Machine-learning estimates for real and hypothetical materials (not first-principles results)

ML-HSE06 predicts that RbLiAgPS4 (I-4) has an estimated fundamental gap including spin–orbit effects of 3.19 eV.
ML-r2SCAN gives CaPdPtRh$_2$Sr$_2$ (P3m1) an estimated fundamental gap including spin–orbit effects of 0.00 eV.
ML-r²SCAN+rVV10 predicts that BrCl$_5$Cs$_2$Te (P$\bar{1}$) has an estimated fundamental gap including spin–orbit effects of 2.63 eV.
ML-r2SCAN predicts that Hf$_3$MnRu$_2$ (P4/mmm) has an estimated fundamental gap including spin–orbit effects of 0.00 eV.
ML-HSE06 predicts that AsFInNaO$_4$ (C2/c) has an estimated fundamental gap including spin–orbit effects of 4.65 eV.
ML-r2SCAN predicts that Ta$_{3}$Ti$_{2}$RhAuN$_{7}$ (Cm) has an estimated fundamental gap including spin–orbit effects of 0.00 eV.
ML-r²SCAN+rVV10 predicts that Br$_3$Cl$_3$N$_2$ (R$\bar{3}$m) has an estimated fundamental gap including spin–orbit effects of 1.75 eV.
ML-r2SCAN predicts that Be$_9$Rh$_2$Zn (P4/mmm) has an estimated fundamental gap including spin–orbit effects of 0.01 eV.
ML-HSE06 gives LiTcO4 (I41/a) an estimated fundamental gap including spin–orbit effects of 4.19 eV.
ML-r²SCAN+rVV10 predicts that CsKTe$_4$Zn$_3$ (P$\bar{1}$) has an estimated fundamental gap including spin–orbit effects of 1.88 eV.
ML-GW (G₀W₀@r²SCAN) predicts that CdBe3V2O8(OH)2 (Pm) has an estimated fundamental gap including spin–orbit effects of 5.57 eV.
ML-HSE06 gives I4HClN2S2 (P21/c) an estimated fundamental gap including spin–orbit effects of 1.92 eV.